Rough figures, taken from calculations and perturbed at random.

The approximate r2SCAN+rVV10 with HSE06 band edges functional places the Ec(top layer) - Ec(bottom layer) for 1L-gallium(II) sulfide/1L-gallium telluride at about 0.5 eV.
The approximate r2SCAN meta-GGA data give the minimum segregation energy for Sn in Ir at 800 K as about -1.4 eV.
Based on approximate LDA (VASP, on a learned potential's structure, mesh ang: 32), the energy of segregation per defect for a Σ3 (110) twist boundary in molybdenum with sulfur replacing the host atoms at both the large-volume and the small-volume site is estimated at about -1.13 eV.
The predicted grain boundary segregation free energy for Au in the Co matrix (T = 550 K), using approximate r2SCAN meta-GGA, is about -1.04 eV.
Within the approximate HSE06 hybrid DFT approximation, the binding energy (n-type limit, EF = Ec, positive if bound) for a pair made of hafnium-site indium and an interstitial fluorine atom in monoclinic HfO2 (remark: In_Hf–F_i can rearrange into a lower defect; F_i can rearrange into a lower defect) takes the value -0.10 eV.
